Estimates from a network trained on simulations (not simulated directly)

ML-r²SCAN run on La3Rh2AuIn3 (P-62m) finished: ε2 at 2 eV excluding the intraband (Drude) term = 20.6
ML-r²SCAN run on BaPd₂Sr₆ (C2/m) finished: cohesive energy (E_coh) = 2.67 eV/atom